A fitted model's guesses for real and hypothetical materials (not simulated directly).

formula	space group	functional	result
Cd3TeS2	Cc, monoclinic	ML-r2SCAN+rVV10 and r2SCAN	maximum shear piezoelectric coefficient d 9.9 pC/N
PdPuSe3	Pnma, orthorhombic	ML-r2SCAN	interband imaginary permittivity ε″ at 5 eV 7.39
SrPtIrO6	P312, trigonal	ML-r2SCAN and HSE06	maximum longitudinal piezoelectric strain coefficient 2.0 pC/N
Ti2SiO2	P-1, triclinic	ML-r2SCAN	volume 12.4 Å³/atom